Estimated by a model fitted to DFT

[estimated r²SCAN+rVV10] Mo₃Si(100) on a Ca₂Sn(100) substrate (remark: this method failed a lab check: work of separation): work of separation (WoS) = 2.09 J/m^2